These calculated values have been blurred a little, so none is exact

The complex formed by P incorporated on the Si sublattice and C incorporated on the N sublattice (P(Si)–C(N)) in β-N4Si3 in P63/m was studied in approximate DFT-HSE06, where its (+2/+1) charge transition level below the CBM equals 5.61 eV. Ga on Si's site next to N on O's site in alpha-quartz SiO2 in P3221 was studied in approximate DFT-HSE06, where its (−1/−2) charge transition level above the VBM equals 5.55 eV. The complex formed by Si incorporated on the Zr sublattice and Hf incorporated on the Zr sublattice (Si(Zr)–Hf(Zr)) in monoclinic O2Zr in P21/c was studied in approximate DFT-HSE06, where its complex binding energy for neutral defects (energy cost of separating the pair) equals 0.21 eV. The complex formed by Ca incorporated on the Al sublattice and Ca incorporated on the Al sublattice (Ca(Al)–Ca(Al)) in alpha-Al2O3 was studied in approximate DFT-HSE06 (remark: the host may rearrange around Ca_Al–Ca_Al(+1)), where its (+1/0) charge transition level above the VBM equals 0.13 eV. In migration by the interstitial mechanism in HfO2 in Pca21 (polar orthorhombic, charge +3) was studied in approximate DFT-r2SCAN (remark: r2SCAN's barrier changed by +0.53 eV from the smaller supercell to the larger, so it may not be converged in the cell's size), where its migration barrier Em in the [0 0 1] direction equals 2.24 eV. Within approximate DFT-HSE06, the complex formed by O incorporated on the N sublattice and Mg incorporated on the B sublattice (O(N)–Mg(B)) in zinc-blende BN is found to have a complex binding energy for n-type limit, EF = Ec (energy cost of separating the pair) of 1.22 eV. Within approximate DFT-r2SCAN, Al migration by the vacancy mechanism in Ga2O3 in C2/m (β-phase, on Ga's site, paired with a vacancy of Ga, charge -3) (remark: r2SCAN's barrier changed by -0.31 eV from the smaller supercell to the larger, so it may not be converged in the cell's size) is found to have a migration barrier Em in the [0 1 0] direction of 2.25 eV. The complex formed by In incorporated on the Ga sublattice and Ge incorporated on the Ga sublattice (In(Ga)–Ge(Ga)) in hexagonal GaN was studied in approximate DFT-HSE06, where its complex binding energy for (Ge(Ga)-In(Ga))⁺¹ from Ge(Ga)⁺¹ + In(Ga)⁰ (energy cost of separating the pair) equals -0.2 eV.